Machine-learning estimates, not calculations

With estimated r2SCAN+rVV10, we obtain for P63/mmc Ru(0001) on I4/mmm Pt2Si(101) a work of separation of 3.52 J/m². With estimated r2SCAN+rVV10, we obtain for P63/mmc Dy(10-10) on Fm-3m ErAs(100) a work of separation of 1.77 J/m². With estimated r2SCAN+rVV10, we obtain for HfGeO4(112) (scheelite structure) covered by Pb(001) (remark: this method failed a lab check: a work of adhesion's change between two substrates) a work of separation of 0.93 J/m². Calculations on the rhombohedral KDyS2(10-14)/orthorhombic LaYO3(100) interface with estimated r2SCAN+rVV10 yield a work of separation of 1 J/m². With estimated r2SCAN+rVV10, we obtain for P63/m Nb3S4(10-10) on Pmmn CrSBr(001) (remark: this method failed a lab check: work of separation) a work of separation of 0.67 J/m². With estimated r2SCAN+rVV10, we obtain for the orthorhombic CaAg(001)/cubic NiAl(110) interface a work of separation of 1.97 J/m². With estimated r2SCAN+rVV10, we obtain for the rhombohedral Ni3Se2(01-12)/cubic Rb2PbCl6(110) interface (remark: this method failed a lab check: work of separation) a work of separation of 0.95 J/m². With estimated r2SCAN+rVV10, we obtain for the cubic YPt3(110)/tetragonal KN3(112) interface (remark: this method failed a lab check: work of separation) a work of separation of 1.07 J/m². With estimated r2SCAN+rVV10, we obtain for the tetragonal Nb4N5(100)/hexagonal CaAgP(10-10) interface (remark: this method failed a lab check: work of separation) a work of separation of 2.27 J/m². Calculations on R-3m Bi(01-12) on Pm-3m VTc(100) with estimated r2SCAN+rVV10 yield a work of separation of 3.05 J/m². Calculations on the orthorhombic Ru5Si3(010)/hexagonal Ti2GaC(0001) interface with estimated r2SCAN+rVV10 yield a work of separation of 5.07 J/m². With estimated r2SCAN+rVV10, we obtain for the AlB2-type YSi2(10-10)/cubic YbHg(100) interface a work of separation of 2.24 J/m². With estimated r2SCAN+rVV10, we obtain for Si-terminated Ti3SiC2(0001) (312 MAX structure) covered by Li(110) (remark: this method has passed no lab check, and failed one on pairs that react) a work of separation of 2.39 J/m². Calculations on N-terminated MoN(11−20) (δ-MoN structure) covered by Rh(111) with estimated r2SCAN+rVV10 (remark: this method has passed no lab check, and failed one on pairs that react) yield a work of separation of 2.83 J/m². With estimated r2SCAN+rVV10, we obtain for the stannite Cu2CdSnTe4(001)/rhombohedral LaCuO2(01-12) interface a work of separation of 0.61 J/m². With estimated r2SCAN+rVV10, we obtain for the orthorhombic FeP2(101)/orthorhombic SiSe2(110) interface a work of separation of 0.35 J/m².